Throughout this document, values are a machine-learned model's estimates of what the named functional would produce, not calculations or measurements. Some random noise has been added.

Within the ML-HSE06 approximation, the binding energy (neutral pair relative to its separate neutral parts, positive if bound) for the first-neighbour pair formed by Cr on the Al sublattice and a single Cl interstitial in wurtzite AlN takes the value 1.0 eV.
The separation energy per unit area (after relaxation, impurity kept on the side that minimizes the energy) for Pt(111)/Al2SiO5(101) (andalusite structure) with 6.6 atoms/nm² of P between film and substrate (remark: this method failed a lab check: a work of adhesion's change between two substrates), according to ML-r2SCAN+rVV10, is about 0.6 J/m².
For substitutional Zn at the junction of La5Si3 and Ge(001) (remark: an idealized interface), we find the ML-r2SCAN interface segregation energy (lowest-energy interface site minus semiconductor bulk site) to be -1.3 eV.
As for a complex of the H-on-O substitution and As occupying one O site at nearest-neighbour separation in ZnO (P63mc), the binding energy (neutral pair relative to its separate neutral parts, positive if bound) with ML-HSE06 comes out at 0.98 eV.
At the ML-HSE06 level, the neutral-pair binding energy (positive when the pair is more stable than its separate neutral parts) for the 1NN complex of one vanadium atom in an interstitial position with an extra N atom between lattice sites in SiGe, ordered as zinc blende (the real alloy is random) is 2.2 eV.
What does ML-r2SCAN+rVV10 give for the relaxed work of adhesion of TaN(10-10) (tungsten carbide structure) coated with TiN(001), with H at a dose of 1.2e15 cm^-2 at the boundary (remark: this method has passed no lab check, and failed one on pairs that react)? 1.0 J/m2.
System: a layer of Bi(0001) on a substrate of PtSi(111) (MnP structure) with Si at 0.43 monolayer coverage sandwiched between them (remark: not checked against measurements); functional: ML-r2SCAN; relaxed work of separation (cost per unit area of detaching the film, with the impurity on the more favourable face): about 0.5 J/m2.
ML-HSE06 puts the pair binding energy (neutral charge states, negative if unbound) for the first-neighbour pair formed by one W atom in an interstitial position and an interstitial Zr atom in InP (F-43m) at 1.0 eV.
ML-r2SCAN predicts the relaxed work of separation for In(101) deposited over S at a dose of 5.3e14 cm^-2 on Nb-ended 211 MAX-type Nb2AlC(0001) (remark: not checked against measurements) to be 0.97 J/m².
As for the nearest-neighbour pair of the Mn_i defect and an interstitial Co atom in Ge, the pair binding energy (neutral charge states, negative if unbound) with ML-HSE06 comes out at 1.4 eV.
